Neural-network predictions for real and hypothetical materials:

AlClNiOS (space group R3) was studied in ML-r²SCAN, where its low-frequency dielectric constant equals 6.26. Within ML-r2SCAN+U and HSE06, CrF$_{15}$Ni$_3$PbRb$_4$ (space group Imma) is found to have a low-frequency dielectric constant of 8.6. Within ML-r²SCAN, BaCa$_3$CuF$_{24}$Ni$_3$Zn$_4$ (space group C2/m) is found to have a low-frequency dielectric constant of 8.8. Within ML-r2SCAN+U and HSE06, CaF$_6$Mo (space group C2/m) is found to have a low-frequency dielectric constant of 5.30. CCaCsFO$_3$ (space group P$\bar{6}$2m) was studied in ML-r²SCAN, where its low-frequency dielectric constant equals 7.0. Er$_{11}$O$_{24}$Y$_5$ (space group C2) was studied in ML-r2SCAN and HSE06, where its low-frequency dielectric constant equals 12.3. Within ML-r2SCAN+U and HSE06, Fe4B6O13 (space group Cc) is found to have a low-frequency dielectric constant of 6.7. Cu$_2$MnO$_6$Te (space group P$\bar{1}$) was studied in ML-r2SCAN+U and HSE06, where its low-frequency dielectric constant equals 11.7. Within ML-r2SCAN and HSE06, GeIrO$_8$SrTe (space group C2/m) is found to have a low-frequency dielectric constant of 10.1. LiTlZnSe2 (space group C2/m) was studied in ML-r2SCAN and r2SCAN+rVV10, where its low-frequency dielectric constant equals 20.4. Within ML-r2SCAN and r2SCAN+rVV10, As2O5 (space group Pmmn) is found to have a low-frequency dielectric constant of 9.5. CdF$_6$InV (space group C2) was studied in ML-r2SCAN+U and HSE06, where its low-frequency dielectric constant equals 14.3. AcAt3 (space group P63/m) was studied in ML-r²SCAN, where its low-frequency dielectric constant equals 9.7. Within ML-r2SCAN+U and HSE06, Cr$_3$NiO$_{24}$P$_6$Te$_2$ (space group P1) is found to have a low-frequency dielectric constant of 8.5. Within ML-r2SCAN and r2SCAN+rVV10, K8Na8Tl14IrCl34 (space group P1) is found to have a low-frequency dielectric constant of 11.1. Rb2MgHf2Se6 (space group C2/m) was studied in ML-r2SCAN and r2SCAN+rVV10, where its low-frequency dielectric constant equals 14.8. Within ML-r²SCAN, H$_8$Mg$_2$RuSr (space group P$\bar{1}$) is found to have a low-frequency dielectric constant of 11.9. K2NiMn(PO4)2 (space group Pmc21) was studied in ML-r2SCAN+U, with HSE06's ε∞, where its low-frequency dielectric constant equals 7.9. Within ML-r²SCAN, Sr3Tb6Ga2Ge2S12O7 (space group Pnma) is found to have a low-frequency dielectric constant of 14.3. ordered La$_2$Se$_{2.5}$S$_{0.5}$ (space group Immm) was studied in ML-r2SCAN and r2SCAN+rVV10, where its low-frequency dielectric constant equals 18.2. Within ML-HSE, AlO$_6$Si$_2$Tl (space group P2$_1$) is found to have a low-frequency dielectric constant of 8.5. H7C8BrCl2O2 (space group C2) was studied in ML-r²SCAN, where its low-frequency dielectric constant equals 3.88. Br$_5$ClRb$_2$Th (space group I4mm) was studied in ML-r2SCAN and r2SCAN+rVV10, where its low-frequency dielectric constant equals 8.2. Within ML-r2SCAN and HSE06, F$_8$K$_2$Zn$_3$ (space group R32) is found to have a low-frequency dielectric constant of 6.7.